These calculated values have been blurred a little, so none is exact.

Within the approximate HSE06 approximation, the migration barrier (in all three dimensions) for diffusion of interstitial indium in germanium (charge state +1) takes the value about 1.42 eV.
Going by approximate r2SCAN+rVV10 with HSE06 band edges, the electron barrier from the lower sheet into the upper for HfS3 on GeH (remark: unreliable, as it has next to no gap) should be -1.76 eV.
The value we adopt for the approximate r2SCAN transition level above valence band (+3/+2) of W_In-F_O in monoclinic IGZO (P2/m, #10, chemically ordered alloy) is 0.84 eV.
Approximate r2SCAN predicts the partition energy (inside In0.25Ga0.75N less inside GaN) for Be in place of Ga or In at the interface of In0.25Ga0.75N on GaN(0001) (2.85×10¹⁴ per cm²) to be about -0.21 eV.
We report the approximate r2SCAN lowest energy found relative to the nearest pair (charge -3, 3.96 Å apart) for F on O's site next to a vacancy of Zr in monoclinic ZrO2 (P21/c) (remark: F_O–v_Zr can rearrange into a lower defect) as about 0.98 eV.
Turning to As in place of Ge or Si at the interface of Si0.75Ge0.25 on Si(001) (1.69×10¹⁴ per cm²) (remark: the alloy is an ordered stand-in), the approximate r2SCAN energy relative to the main interface site (in place of Si, in the interior of Si) amounts to 0.0 eV.
According to approximate r2SCAN+rVV10 with HSE06 band edges, the valence offset (film less substrate) for a calcium pyrotantalate (110) [Fd-3m]/gallium phosphide (110) [F-43m] stack equals about -1.84 eV.
Applied to copper-vacancy-assisted migration of copper-site niobium in copper, approximate r2SCAN gives the vacancy formation energy as about 1.1 eV.
The migration barrier (along [0 1 0]) obtained with approximate HSE06 for Sn migration by the interstitial mechanism in Al2O3 (C2/m, θ-phase, charge 0) is 0.65 eV.
System: interfacial Fe occupying Ga or In lattice sites in the In0.5Ga0.5P/GaAs(001) heterostructure (areal density 1.56 × 10¹⁴ cm⁻²); functional: approximate r2SCAN; segregation energy (from the interior of In0.5Ga0.5P): 0.00 eV.
The electron barrier obtained with approximate r2SCAN with HSE06 band edges for the zinc oxide (0001)/dinickel silicide interface (remark: this method failed its lab check) is about -0.68 eV.
Approximate HSE06 + spin-orbit coupling | MgS/Zn0.75Mg0.25Se on GaAs(110) | hole barrier from the first layer into the second | -1.6 eV
